Surrogate-model predictions

Pm-3m SrHg(110) on P63/mcm Zr5Si3(10-10)
functional: ML-estimated r²SCAN+rVV10
work of separation: 2.1 J/m²

I4/mcm TiSb2(101) on Im-3m Mo(100)
functional: ML-estimated r²SCAN+rVV10
work of separation: 3.6 J/m²